formula	symmetry	case	theory	remark	IP [eV]
(010) ZrMgSb2O8 surface	Immm, orthorhombic	from the bulk band edges	ML-r²SCAN	-	8.06
(11-20) IrErH6 surface	R-3m, rhombohedral	from the bulk band edges	ML-r²SCAN	4f levels left out	5.99